MnSc(PO4)2 (Pmn21) by ML-r²SCAN+U => zero point energy 92 meV/atom
HfGeTe3 (Pnma) by ML-r²SCAN+rVV10 => zero point energy 20.5 meV/atom
AgInGeS4 (I-4) by ML-r²SCAN+rVV10 => zero point energy 37.5 meV/atom
GeScTaO6 (P42nm) by ML-r2SCAN => zero point energy 73.4 meV/atom
KBaAsO4 (Pnma) by ML-r2SCAN => zero point energy 58.2 meV/atom
Tl2MgUSe4 (P2/m) by ML-r²SCAN+rVV10 => zero point energy 19.9 meV/atom
KAsO3 (P-1) by ML-r2SCAN => zero point energy 66.6 meV/atom
Li2CuAs (F-43m) by ML-r2SCAN => zero point energy 43.5 meV/atom
Rb2AlBi (Cmcm) by ML-r²SCAN+rVV10 => zero point energy 18.0 meV/atom
X1-Ho2SiO5 by ML-r2SCAN => zero point energy 76 meV/atom
MgCaZnAsP (Cmc21) by ML-r2SCAN => zero point energy 35.6 meV/atom
Y2CoC4 (Ibam) by ML-r2SCAN => zero point energy 81 meV/atom